# Values estimated by a neural network for possibly hypothetical materials

crystal & space group & system & method & surface energy [J/m2] \\
\hline
(110) Cs$_{2}$CdGeS$_{4}$ surface & C2 & - & ML-r2SCAN+rVV10 & 0.26 \\
(11$\bar{2}$0) Ge$_{7}$Mo$_{5}$C$_{12}$ surface & P$\bar{6}$2m & - & ML-DFT (r2SCAN) & 2.39 \\
(100) TiO$_{2}$ surface & I$\bar{4}$2d & - & ML-DFT (r2SCAN) & 1.04 \\
(11$\bar{2}$1) CeHf$_{9}$Cu$_{17}$Rh$_{3}$ surface & P6/mmm & - & ML-RPBE & 1.62 \\
(010) Y$_{2}$Ni$_{2}$Pd surface & Immm & - & ML-DFT (r2SCAN) & 1.43 \\
Ag5Au4Al2 & P2/m & (110) surface & ML-DFT-PBEsol & 1.02 \\
(10$\bar{1}$) Sr$_{2}$GaSbO$_{6}$ surface & P2$_{1}$/c & - & ML-DFT (r2SCAN) & 1.42 \\
Zr6ScRu3Mo2O2 & R-3m & (11-20) surface & ML-DFT (r2SCAN) & 2.16 \\
Mg5Cu5B5Ru4Rh6 & I4mm & (001) surface & ML-DFT (r2SCAN) & 1.48 \\
Ca3AgCu & R3 & (11-20) surface & ML-DFT (r2SCAN) & 0.62 \\
(102) CsHf$_{2}$OSe$_{2}$ surface & P4/mmm & - & ML-DFT (r2SCAN) & 0.55 \\
(20$\bar{2}$1) Sc$_{3}$In surface & P6$_{3}$/mmc & - & ML-DFT (r2SCAN) & 1.25 \\
(11$\bar{2}$0) K$_{6}$ZnO$_{4}$ surface & P6$_{3}$mc & - & ML-DFT (r2SCAN) & 0.35 \\
(131) ScVN$_{6}$ surface & Cmmm & - & ML-DFT (r2SCAN) & 0.40 \\
(110) Ag$_{7}$InAl$_{8}$S$_{16}$ surface & I$\bar{4}$ & - & ML-r2SCAN+rVV10 & 0.63 \\
(001) TbGaO$_{3}$ surface & Pnma & - & ML-DFT (r2SCAN) & 1.57 \\